ML-DFT (r2SCAN) gives Cr6NS2 in C2/m an elastic constant (C66) of 81.2 GPa. ML-DFT (r2SCAN) predicts that YTh2Ni in Pnma has an elastic constant (C66) of 26.7 GPa. ML-DFT (r2SCAN) gives CaTm3Al30Ga4Fe6 in Cmcm an elastic constant (C66) of 72.3 GPa. ML-DFT (r2SCAN) predicts that yttrium scandate (YScO3) in Ibca has an elastic constant (C66) of 78.1 GPa. ML-DFT (r2SCAN) predicts that Th21Si3MoW7N48 in P21/c has an elastic constant (C66) of 76.1 GPa. ML-r2SCAN+rVV10 predicts that C14H6CoNaHf2O8 in I4_1/a has an elastic constant (C66) of 14.1 GPa. ML-r2SCAN+rVV10 and r2SCAN predicts that Al2In2Ga2Ag4S11 in I-4 has an elastic constant (C66) of 25.7 GPa. ML-DFT (r2SCAN) predicts that AuCoP4 in P2/m has an elastic constant (C66) of 105.9 GPa. ML-DFT (r2SCAN) predicts that LuFe2NiC in P4/mmm has an elastic constant (C66) of 59.0 GPa. ML-r2SCAN+U gives Ba3HfW2O9 in C2 an elastic constant (C66) of 92.7 GPa. ML-DFT (r2SCAN) predicts that Ag2In2Sn in I4/mmm has an elastic constant (C66) of 15.0 GPa. ML-DFT (r2SCAN) predicts that SrYPt4Si4 in P4mm has an elastic constant (C66) of 14.3 GPa.